Estimates for ideal, clean interfaces

Formula & Method & Work of interfacial separation [J/m2] \\
\hline
ScPt$_{3}$(110) (Pm$\bar{3}$m)/Ru(10$\bar{1}$1) (P6$_{3}$/mmc) stack & estimated r2SCAN+rVV10 & 4.44 \\